Estimates, from a fitted model

# ML-estimated forbidden gap [eV]; ML-estimated atomic volume Ω [Å^3]
Ta3HoSr4O13: 4.69, 13.77
MnCa2SO6: 4.89, 12.75
K2Ag0.7Li0.3SnSe4: 1.87, 29.5
Na5MnN4: 1.21, 14.94
LuKTe2: 2.49, 34.1
Li7N2Cl: 2.72, 12.07
Bi12GeO19.4Se0.6: 3.08, 16.05
CrGeS3: 1.39, 19.46